Estimated by a model fitted to DFT

According to estimated r2SCAN+rVV10, Fd-3m PrPt2(110) on Pm-3m TmTl(100) has an ideal work of separation (W_sep) of 3.46 J/m^2.
According to estimated r2SCAN+rVV10, a K2SO4 (001)/MgF2 (100) junction has an ideal work of separation (W_sep) of 0.41 J/m^2.
At the estimated r2SCAN+rVV10 level, a Mo (110)/BaSrTi2O6 (110) [perovskite (100)] junction (remark: this method failed a lab check: work of separation) shows an ideal work of separation (W_sep) of 2.21 J/m^2.
According to estimated r2SCAN+rVV10, a CsICl2 (10-11)/PbI2 (0001) junction has an ideal work of separation (W_sep) of 0.18 J/m^2.
At the estimated r2SCAN+rVV10 level, P63/mmc AlTi4N3(0001) on Pnnm NiSb2(010) shows an ideal work of separation (W_sep) of 2.9 J/m^2.
According to estimated r2SCAN+rVV10, a HoRh (110)/NiSi2 (110) junction has an ideal work of separation (W_sep) of 2.99 J/m^2.
At the estimated r2SCAN+rVV10 level, Fddd TiGe2(001) on Fm-3m Mg2Si(110) (remark: this method failed a lab check: work of separation) shows an ideal work of separation (W_sep) of 1.8 J/m^2.
According to estimated r2SCAN+rVV10, a BaSiO3 (001)/Cu2CdGeTe4 (110) junction has an ideal work of separation (W_sep) of 0.41 J/m^2.
According to estimated r2SCAN+rVV10, the Nb (110)–Mo2C (110) interface (remark: this method has passed no lab check, and failed one on pairs that react) has a separation work of 4.52 J/m^2.
At the estimated r2SCAN+rVV10 level, a Ta2C (0001)/trigonal SiO2 (10-10) junction (remark: this method failed a lab check: work of separation) shows an ideal work of separation (W_sep) of 3.49 J/m^2.
According to estimated r2SCAN+rVV10, the In (101)–LaScO3 (001) interface (remark: this method failed a lab check: a work of adhesion's change between two substrates) has a separation work of 0.75 J/m^2.
According to estimated r2SCAN+rVV10, P63/mmc GaSe(0001) on Cccm SrGa2Te4(010) has an ideal work of separation (W_sep) of 0.26 J/m^2.